Estimates, from a fitted model

Columns: ML-estimated hardness [GPa]; ML-estimated thermal conductivity k [W/(m K)]; ML-estimated Debye characteristic temperature [K]; ML-estimated temperature of fusion [kelvins]
Cr3.6Sn0.4 | 7.6 6.5 470 1747
C$_{3}$MnWZr | 17.1 11.9 558 2385
Pt$_{0.9}$Co$_{0.1}$ | 1.57 46.5 257 1799
Ti0.972Zr0.108Nb0.9Cr4.02 | 8.9 29.0 473 1879
LaAu6 | 2.24 26.7 167 1420
Mg$_{3}$Mo | 1.86 15.5 372 1198
ZnLaAgS3 | 2.20 0.82 265 1342
tetragonal P$_{2}$Ru$_{5}$Si (I4/mcm) | 10.8 10.9 385 1898
O$_{3}$Pb$_{2}$Sb$_{2}$Te$_{2}$ | 1.13 0.89 185 1027
La$_{0.37}$Ho$_{2.63}$NbO$_{7}$ | 8.7 0.91 435 2311
Ti2NbCr | 4.24 18.0 306 1679
NbTaVW | 4.93 44.7 282 2397
Ag$_{0.94}$Ga$_{0.06}$ | 1.96 159 218 1085
Co$_{2}$SeTe | 3.29 12.4 241 1202
CuGdH$_{5}$ | 3.91 2.79 404 875
Zn3Sn | 1.66 72 218 515